# Predictions of a model fitted to DFT for known or invented materials

- amorphous Si41Y40La19 oxynitride with 36% N: an ML model of a learned potential density (d) 4.66 g/cm3
- amorphous Al57Si37Sr6 oxynitride with 12% N: an ML model of a learned potential density (d) 2.84 g/cm3
- non-crystalline Mg15Sb85 (at.%): an ML model of a learned potential density (d) 5.51 g/cm3
- amorphous Al60La18Sr16Si6 oxide: an ML model of a learned potential density (d) 3.84 g/cm3